formula, space group, method, remark, result
Sc₂O₃-Ta₂O₅-SiO₂ glass (molar ratio 42.6:31.3:26.1), -, ML-DFT-r2SCAN, a learned potential made the glass, estimated band gap including tail states 3.91 eV
cubic NaF(100)/orthorhombic PbZrO₃(001) heterointerface, -, ML-r2SCAN+rVV10 with HSE06 band edges, -, Ev(NaF) - Ev(PbZrO₃) -3.47 eV
Ac₂Rh₅PtSi, P4₂/mnm, "ML-r2SCAN, quasi-harmonic to first order", -, average linear CTE at 300 K (r2SCAN) 9.5 ppm/K
P21/m Ir4Si5(001) on F-43m InP(110), -, ML-r2SCAN+rVV10, this method failed a lab check, ideal work of separation (W_sep) 1.69 J/m^2